# A fitted model's guesses for materials that may not exist (not simulated directly)

InC2 (P21/m), (11-1) face by ML-r2SCAN+rVV10 => surface energy γ 0.55 J/m2
monolayer MoSSe (S side down) on VSe2 by ML-r2SCAN+rVV10 => Wad (unrelaxed) 0.31 J/m2
Tl4Sn (R-3m) by ML-r2SCAN => electron-phonon resistivity at 300 K 30.6 μΩ-cm
Zr4CAs (Cmc21), (130) surface by ML-r2SCAN => WF 3.62 eV
Sr2Ca2AlInSb2 (Pm-3m) by ML-r2SCAN => incompressibility 36.5 GPa
ordered Zn0.5Cd0.5SiSbP (Cmc21), (010) face by ML-r2SCAN => VBM depth below vacuum 4.81 eV
Cr2GeC (P63/mmc) by ML-r2SCAN, quasi-harmonic to first order => r2SCAN-calculated average linear thermal expansivity at room temperature 9.8 ppm/°C
Zn3MoO6 (R-3m) by ML-r2SCAN, quasi-harmonic to first order => r2SCAN-calculated average linear thermal expansivity at room temperature 12.9 ppm/°C
LiGaCr2O8 (C2/m), (10-1) face, from the bulk band edges by ML-r2SCAN => VBM depth below vacuum 8.67 eV
YB4Ir2Os2 (I41md), (001) surface by ML-r2SCAN => surface energy γ 2.28 J/m2
Y4Ti6W5C10N5 (Pc) by ML-rev-vdW-DF2 => E_f -0.96 eV/atom
BeTa on amorphous Al2O3 with 2 O/nm² between them by ML-r2SCAN (remark: a learned potential made the glass; this method failed a lab check) => effective metal work function 3.89 eV
amorphous Ga30In23Se47 (at.%) by ML-r2SCAN with HSE06's shift (remark: a learned potential made the glass; this method failed a lab check) => estimated optical gap E_opt from Tauc extrapolation 1.01 eV
amorphous (Ta2O5)0.72(Bi2O3)0.28 by ML-r2SCAN with HSE06's shift (remark: a learned potential made the glass; this method failed a lab check) => estimated optical gap E_opt from Tauc extrapolation 4.28 eV
Cu2S2O7 (C2/c) by ML-r2SCAN => estimated band gap 2.24 eV
VCoSi/Si(110) contact, with Cl segregated at the interface by ML-r2SCAN with HSE06 band edges (remark: this method failed a lab check) => n-type Schottky barrier height 0.43 eV
Y2RaF8 (R3) by ML-r2SCAN+U and HSE06 => electronic dielectric constant 2.38
CaTi2 (I-4m2), titanium vacancy (V_Ti) diffusion, path: the easiest by ML-r2SCAN on a learned potential's paths => migration energy barrier 0.56 eV
V2O3(SeO3)2 (P21/c), point defect Cl_O by ML-HSE06 (remark: further charges may be stable) => charge-state transition level (1+/0) referenced to the VBM 2.20 eV
Pt2Sn3 on SiGe(001) by ML-r2SCAN with HSE06 band edges (remark: this method failed a lab check) => n-type Schottky barrier height 0.84 eV
a-ErYO3 on a WSe2 monolayer substrate by ML-r2SCAN with hybrid band edges (remark: a learned potential made the glass; this method failed a lab check; 4f levels left out) => ΔEc (ErYO3 relative to WSe2) 2.65 eV
Mg3RuN (Pm-3m), (100) face by ML-r2SCAN => adsorption energy E_ads of F at the r2SCAN level -2.35 eV
CsCrSnS4 (Imma) by ML-r2SCAN => electron band mass 0.58 m₀
amorphous P58Zn28Ti14 oxide by ML-r2SCAN (remark: a learned potential made the glass) => DC dielectric constant 8.0
Ga2Al (I4/mmm), (001) face by ML-PBEsol => surface energy γ 0.70 J/m2
ordered CdTe0.75S0.25 (Pm), point defect Li_Cd by ML-DD-RSH-CAM (remark: further charges may be stable) => charge-state transition level (0/1−) referenced to the VBM 0.04 eV
Mg3MnO4 (P-1), at 300 K by ML-r2SCAN => isotopically pure κph 14.9 W/m-K
magnesium sulphate (MgSO4) (I-4) by ML-r2SCAN+rVV10 => shear modulus 8.7 GPa
Mo(110) on top of WSi-ended W5Si3(110) by ML-r2SCAN+rVV10 (remark: this method failed a lab check) => work of separation 5.05 J/m2
dititanium nitride (Ti2N) (P42/mnm), nitrogen vacancy (V_N) diffusion, path: the easiest by ML-r2SCAN on a learned potential's paths => migration energy barrier 3.16 eV
CoGaSn2Sb3 (P-3m1) by ML-r2SCAN+rVV10 => incompressibility 57 GPa
CoIrGaAl (P4mm) by ML-r2SCAN => electron-phonon resistivity at 300 K 7.4 μΩ-cm